Surrogate-model predictions

- TaP(001)/NiGe(001) interface: estimated r2SCAN+rVV10 separation work 4.1 J m-2
- NiB(010)/Rh(100) interface: estimated r2SCAN+rVV10 separation work 4 J m-2
- rhombohedral Al$_2$O$_3$(01$\bar{1}$2)/ZnPtF$_6$(12$\bar{3}$2) interface: estimated r2SCAN+rVV10 separation work 1.5 J m-2
- cubic CuI(110)/Si(100) interface: estimated r2SCAN+rVV10 separation work 0.8 J m-2
- CoSn$_2$(100)/Rh(111) interface: estimated r2SCAN+rVV10 separation work 2.8 J m-2
- R3m GeTe(11-20) on P63/mmc Na3As(10-10): estimated r2SCAN+rVV10 separation work 0.6 J m-2
- ZrSi$_2$(001)/Xe(110) interface: estimated r2SCAN+rVV10 (remark: this method failed a lab check: work of separation) separation work 0.2 J m-2
- BaNb$_4$O$_6$(001)/Ca$_4$As$_2$O(001) interface: estimated r2SCAN+rVV10 (remark: this method failed a lab check: work of separation) separation work 0.9 J m-2
- cubic CdSe(111)A/hexagonal BN(0001) interface: estimated r2SCAN+rVV10 separation work 0.2 J m-2
- NbSe$_3$(10$\bar{1}$)/PdCu$_3$(110) interface: estimated r2SCAN+rVV10 separation work 1.3 J m-2
- RuAl(100)/Ti$_2$C(100) interface: estimated r2SCAN+rVV10 separation work 6.7 J m-2
- Pm-3m TiRe(111) on Pm-3n Nb3Sn(111): estimated r2SCAN+rVV10 separation work 6.3 J m-2